These calculated values have been blurred a little, so none is exact.

This section concerns $\mathrm{Mg_{i}}$ migration in rutile stannic oxide (charge state +2), whose [0 0 1] migration barrier in approximate DFT (r2SCAN) is about 0.29 eV.
Our approximate hybrid DFT (HSE06) estimate of the [0 1 0] migration barrier for $\mathrm{Na_{i}}$ migration in θ-aluminum oxide (charge state +1) is about 0.30 eV.
Method: approximate hybrid DFT (HSE06); property: three-dimensional migration energy; structure: Mn migration by the interstitial mechanism in LiTaO3 (R3c, rhombohedral, charge +2, unpaired electrons: 5); value: about 2.67 eV.
If approximate hybrid DFT (HSE06) is used for $\mathrm{F_{i}}$ migration in β-gallium(III) oxide (charge state +1) (remark: The lowest form's or the saddle's largest moves, in the smaller cell and then in HSE06, add up to over 0.8 Å, so HSE06's value is less sure; At the highest saddle the closed shell isn't the lowest electronic state), the resulting [0 1 0] migration barrier is 2.54 eV.
The three-dimensional migration energy for Cu-vacancy-assisted migration of Cu-site Ga in fcc copper, according to approximate DFT (r2SCAN), is 1.3 eV.
The approximate hybrid DFT (HSE06) result for the three-dimensional migration energy of $\mathrm{S_{i}}$ migration in ordered zinc-blende Si$_{0.5}$Ge$_{0.5}$ (charge state 0) (remark: The program warned of excitonic_instability at the lowest form or on the highest hop, so an electronic state may not be the lowest; At the highest saddle the closed shell isn't the lowest electronic state) is about 1.7 eV.
At the approximate hybrid DFT (HSE06) level, the migration energy barrier E$_{m}$ parallel to the (0 0 1) plane for $\mathrm{Co_{i}}$ migration in hexagonal boron nitride (charge state 0, unpaired electrons: 1) is about 0.21 eV.
Approximate hybrid DFT (HSE06) predicts the [0 0 1] migration barrier for $\mathrm{He_{i}}$ migration in α-quartz germania (charge state 0) to be about 0.15 eV.
